Estimates, from a fitted model

Table. ML-estimated band-gap energy [eV].
Ge0.49As0.51, 0.92
Ba5Cu6S7O4, 1.29
Cs2SnI3.9Cl2.1, 1.78
BRuO4, 0.96
Li0.92Na0.08NbY0.0076O3, 3.78
ScGa(NiTe2)2, 0.44
KGe2BiO6, 3.52
BaNd2S4, 2.77